Estimated by a model fitted to DFT

We ran ML-predicted r2SCAN+rVV10 on Pbcn Mo2C(111) on P63/mmc Zr(10-11) and found that its interfacial work of separation is 4.47 J/m².

When the NdCd(100) [Pm-3m]/ZnO(10-10) [P6_3mc] interface is calculated with ML-predicted r2SCAN+rVV10 (remark: this method failed a lab check: work of separation), the interfacial work of separation is 2.56 J/m².

When the Y3Ge5(011) [Fdd2]/BaTiO3(100) [Amm2] interface is calculated with ML-predicted r2SCAN+rVV10 (remark: this method failed a lab check: work of separation), the interfacial work of separation is 1.95 J/m².

When P63/mmc BaAgSb(10-10) on Fm-3m Rb2PbCl6(110) is calculated with ML-predicted r2SCAN+rVV10, the interfacial work of separation is 1.61 J/m².

We ran ML-predicted r2SCAN+rVV10 on the Ni3C(10-14) [R-3c]/LiPd(10-11) [P-6m2] interface and found that its interfacial work of separation is 3 J/m².

When the Mg(0001) [P6_3/mmc]/HoRh(111) [Pm-3m] interface is calculated with ML-predicted r2SCAN+rVV10, the interfacial work of separation is 2.28 J/m².

We ran ML-predicted r2SCAN+rVV10 on a Fe(110) coating on N-terminated Ti3AlN(001) (remark: this method has passed no lab check, and failed one on pairs that react) and found that its interfacial work of separation is 3.67 J/m².

When an Au(001) coating on MoN-terminated MoN(11−20) is calculated with ML-predicted r2SCAN+rVV10 (remark: this method has passed no lab check, and failed one on pairs that react), the interfacial work of separation is 2.56 J/m².

When the BaNbO3(111) [Pm-3m]/SrMg2N2(0001) [P-3m1] interface is calculated with ML-predicted r2SCAN+rVV10 (remark: this method failed a lab check: work of separation), the interfacial work of separation is 1.83 J/m².

We ran ML-predicted r2SCAN+rVV10 on the WSi2(101) [I4/mmm]/BaAl2Te4(100) [P4/nbm] interface (remark: this method failed a lab check: work of separation) and found that its interfacial work of separation is 0.72 J/m².

We ran ML-predicted r2SCAN+rVV10 on the MoSe2(0001) [P6_3/mmc]/La4Ti3O12(0001) [R-3] interface and found that its interfacial work of separation is 0.45 J/m².

We ran ML-predicted r2SCAN+rVV10 on the MoB(001) [I4_1/amd]/Ag3Sn(100) [Pmmn] interface and found that its interfacial work of separation is 2.23 J/m².

We ran ML-predicted r2SCAN+rVV10 on P4/mmm PdHg(110) on Fm-3m InTe(111) and found that its interfacial work of separation is 1.47 J/m².

When the Ta4AlC3(0001) [P6_3/mmc]/CoGe2(110) [Cmce] interface is calculated with ML-predicted r2SCAN+rVV10, the interfacial work of separation is 4 J/m².

We ran ML-predicted r2SCAN+rVV10 on the Co(0001) [P6_3/mmc]/HfTe2(0001) [P-3m1] interface and found that its interfacial work of separation is 0.88 J/m².

We ran ML-predicted r2SCAN+rVV10 on the WB2(0001) [P6_3/mmc]/YH2(111) [Fm-3m] interface and found that its interfacial work of separation is 2.67 J/m².

When the Fe(110) [Im-3m]/K2SO4(100) [Pnma] interface is calculated with ML-predicted r2SCAN+rVV10 (remark: this method failed a lab check: work of separation), the interfacial work of separation is 0.27 J/m².

We ran ML-predicted r2SCAN+rVV10 on P63/mmc CuScO2(10-10) on Ama2 Sr2SnS4(010) and found that its interfacial work of separation is 0.49 J/m².

When the NbPd3(101) [I4/mmm]/Li3Sb(111) [Fm-3m] interface is calculated with ML-predicted r2SCAN+rVV10 (remark: this method failed a lab check: work of separation), the interfacial work of separation is 1.81 J/m².

When the CoGe(001) [C2/m]/Co2AlSi2(01-11) [P-3m1] interface is calculated with ML-predicted r2SCAN+rVV10, the interfacial work of separation is 4.24 J/m².

We ran ML-predicted r2SCAN+rVV10 on the CuSe2(010) [Pnnm]/Pd2B(110) [Pnnm] interface and found that its interfacial work of separation is 1.17 J/m².

We ran ML-predicted r2SCAN+rVV10 on the Nb3Si2(110) [P4/mbm]/Si(110) [Fd-3m] interface (remark: this method failed a lab check: work of separation) and found that its interfacial work of separation is 3.67 J/m².

When the Tm(10-10) [P6_3/mmc]/Zr3Si(100) [P4_2/n] interface is calculated with ML-predicted r2SCAN+rVV10, the interfacial work of separation is 2.85 J/m².

When the La(0001) [P6_3/mmc]/CdS(11-20) [P6_3mc] interface is calculated with ML-predicted r2SCAN+rVV10 (remark: this method failed a lab check: work of separation), the interfacial work of separation is 1.95 J/m².